A single Hf ↔ Sr site swap in strontium aluminum hafnium oxide Sr₃Al₂HfO₉ [P-3m1] (charge: 0) was studied in ML-r²SCAN, where its energy to exchange two nearby atoms equals 3.6 eV. Within ML-r²SCAN, I and Cs on each other's sites in CsIO3 [P21/m] (charge: 0) is found to have an energy to exchange two nearby atoms of 3.1 eV. A single Te ↔ Ti site swap in Al₄Ru₃TeTi₃ [R3] (charge: 0) was studied in ML-r²SCAN, where its energy to exchange two nearby atoms equals 2.1 eV. Pd and Sb on each other's sites in Pd9Bi2Sb [P4/mmm] (charge: 0) was studied in ML-r²SCAN, where its energy to exchange two nearby atoms equals 0.9 eV. A single Tc ↔ Sr site swap in strontium technetium oxide Sr₇Tc₈O₂₄ [Pm-3m] (charge: 0) was studied in ML-r²SCAN, where its energy to exchange two nearby atoms equals 5.4 eV. A single Ti ↔ Mn site swap in lanthanum manganese titanium germanide La₂MnTi₃Ge₄ [P-4m2] (charge: 0) was studied in ML-r²SCAN, where its energy to exchange two nearby atoms equals 0.2 eV. A single Ir ↔ Sn site swap in IrSn₂ intermetallic [Fm-3m] (charge: 0) was studied in ML-r²SCAN, where its energy to exchange two nearby atoms equals 2.8 eV. A single In ↔ Ni site swap in nickel indium phosphide Ni₈In₂P [P4/mmm] (charge: 0) was studied in ML-r²SCAN, where its energy to exchange two nearby atoms equals 1.4 eV. Within ML-r²SCAN, Al and B on each other's sites in BAlO3 [C2/m] (charge: 0) is found to have an energy to exchange two nearby atoms of 2.5 eV. A single Ge ↔ Si site swap in ordered TiGe₀.₅Si₀.₅ [P2₁/m] (charge: 0) was studied in ML-r²SCAN, where its energy to exchange two nearby atoms equals 0.1 eV. Within ML-r²SCAN, a single Nb ↔ Ba site swap in barium niobium oxide Ba₂Nb₂O₇ [Imma] (charge: 0) is found to have an energy to exchange two nearby atoms of 3.6 eV. Within ML-r²SCAN, a single Ir ↔ Sr site swap in SrThIr₄ intermetallic [F-43m] (charge: 0) is found to have an energy to exchange two nearby atoms of 3.6 eV. A single As ↔ In site swap in aluminum indium gallium arsenide AlInGaAs₃ [Fdd2] (charge: 0) was studied in ML-r2SCAN+rVV10, where its energy to exchange two nearby atoms equals 2.4 eV. A single Cu ↔ Fe site swap in stannite-type Cu₂FeSe₄Sn (charge: 0) was studied in ML-r²SCAN, where its energy to exchange two nearby atoms equals 0.2 eV. A single Sb ↔ S site swap in S₂SbV₆ [C2/m] (charge: 0) was studied in ML-r²SCAN, where its energy to exchange two nearby atoms equals 1.2 eV. Within ML-r2SCAN+U, a single Ca ↔ Tl site swap in calcium thallium oxide CaTl₄O₁₀ [P4/mmm] (charge: 0) is found to have an energy to exchange two nearby atoms of 0.2 eV. Cd and Cu on each other's sites in Ba9Sc3Cd3Cu2P19 [Pm] (charge: 0) was studied in ML-r2SCAN+rVV10, where its energy to exchange two nearby atoms equals 0.2 eV. Within ML-r²SCAN, a single Sc ↔ Si site swap in scandium platinum silicide ScPt₂Si₃ [C2/m] (charge: 0) is found to have an energy to exchange two nearby atoms of 2.0 eV. A single Cd ↔ Mg site swap in magnesium cadmium boride Mg₂CdB₂ [R-3m] (charge: 0) was studied in ML-r2SCAN+rVV10, where its energy to exchange two nearby atoms equals 0.8 eV. Within ML-r²SCAN, a single Ba ↔ Ta site swap in TaBa₁₅ intermetallic [Cmmm] (charge: 0) is found to have an energy to exchange two nearby atoms of 1.1 eV. Within ML-r²SCAN, a single C ↔ Zr site swap in Al₂C₃N₃Zr₁₁ [C2] (charge: 0) is found to have an energy to exchange two nearby atoms of 9.4 eV. Within ML-r2SCAN+rVV10, a single P ↔ Sb site swap in ordered RaP₀.₂₅Sb₀.₇₅ [I4/mmm] (charge: 0) is found to have an energy to exchange two nearby atoms of 0.1 eV. Within ML-r2SCAN+rVV10, Mg and Y on each other's sites in Y2MgS4 [Fd-3m] (charge: 0) is found to have an energy to exchange two nearby atoms of 1.1 eV. Within ML-r²SCAN, a single La ↔ C site swap in CLaMn₂ScSi₂ [P-6m2] (charge: 0) is found to have an energy to exchange two nearby atoms of 6.3 eV.